According to ML-HSE06 hybrid DFT, glassy Si–Al–O–N (27.2 at.% Si, 8.6 at.% Al, 57.7 at.% O and 6.4 at.% N) (remark: a learned potential made the glass) has a predicted Eg (with band tails) of 5.24 eV.